* glassy Ge₃₈Al₉Se₃₀Sb₂₃: ML-r²SCAN+D3 (remark: a learned potential made the glass) energy of formation -0.17 eV per atom
* amorphous Ge35Si11Se29Te25: ML-r²SCAN+D3 (remark: a learned potential made the glass) energy of formation -0.07 eV per atom
* glassy As₅₈Ge₃Se₂₅S₁₄: ML-r²SCAN+D3 (remark: a learned potential made the glass) energy of formation 0.01 eV per atom
* glassy 74.1Al₂O₃–14.8TeO₂–7.4Y₂O₃–3.7Sc₂O₃ (mol%): ML-r²SCAN (remark: a learned potential made the glass) energy of formation -3.07 eV per atom
* glassy As₃₁Ge₁₈Ga₁₀S₃₄Te₇: ML-r²SCAN+D3 (remark: a learned potential made the glass) energy of formation -0.17 eV per atom
* glassy 25.2Ta₂O₅–23La₂O₃–43GeO₂–8.9TiO₂ (mol%): ML-r²SCAN (remark: a learned potential made the glass) energy of formation -2.97 eV per atom
* glassy 58Al₂O₃–42Ta₂O₅ (mol%): ML-r²SCAN (remark: a learned potential made the glass) energy of formation -3.03 eV per atom
* amorphous Ti46Al35Si19 oxide: ML-r²SCAN (remark: a learned potential made the glass) energy of formation -3.01 eV per atom
* glassy Si₀.₈₁Y₀.₁₉O₁.₁₈₁N₀.₄₈₂: ML-r²SCAN (remark: a learned potential made the glass) energy of formation -2.46 eV per atom
* glassy As₄₄Se₄₄Te₁₂: ML-r²SCAN+D3 (remark: a learned potential made the glass) energy of formation 0.01 eV per atom
* amorphous As14Ge10Te76: ML-r²SCAN+D3 (remark: a learned potential made the glass) energy of formation 0.10 eV per atom
* glassy Si₂₂Ge₁₄Se₅₅Te₉: ML-r²SCAN+D3 (remark: a learned potential made the glass) energy of formation -0.26 eV per atom
* glassy 34.4Al₂O₃–21.9Sc₂O₃–43.8SiO₂ (mol%): ML-r²SCAN (remark: a learned potential made the glass) energy of formation -3.22 eV per atom
* amorphous Si59La37Ti4 oxide: ML-r²SCAN (remark: a learned potential made the glass) energy of formation -3.26 eV per atom
* glassy La₀.₅₃Si₀.₄₇O₁.₅₁₁N₀.₁₄₉: ML-r²SCAN (remark: a learned potential made the glass) energy of formation -3.21 eV per atom
* glassy 87.6SiO₂–6.7Al₂O₃–5.6Y₂O₃ (mol%): ML-r²SCAN (remark: a learned potential made the glass) energy of formation -3.01 eV per atom
* glassy S₂₈Si₁₀Ge₁₂Se₅₀: ML-r²SCAN+D3 (remark: a learned potential made the glass) energy of formation -0.23 eV per atom
* amorphous Sb18Se82: ML-r²SCAN+D3 (remark: a learned potential made the glass) energy of formation 0.00 eV per atom
* glassy Si₀.₅₁La₀.₄₄Y₀.₀₅O₁.₄₁₁N₀.₂₃: ML-r²SCAN (remark: a learned potential made the glass) energy of formation -3.09 eV per atom
* glassy Sb₂₀Te₇Se₇₃: ML-r²SCAN+D3 (remark: a learned potential made the glass) energy of formation -0.03 eV per atom
* glassy Ga₂₁Ge₇Se₇₂: ML-r²SCAN+D3 (remark: a learned potential made the glass) energy of formation -0.30 eV per atom
* glassy As₂₈Ge₃Te₆₅S₄: ML-r²SCAN+D3 (remark: a learned potential made the glass) energy of formation 0.10 eV per atom
* glassy Ge₂₄Si₈Ga₈Te₅₂Se₈: ML-r²SCAN+D3 (remark: a learned potential made the glass) energy of formation -0.05 eV per atom
* amorphous Si59La41 oxynitride with 20% N: ML-r²SCAN (remark: a learned potential made the glass) energy of formation -2.88 eV per atom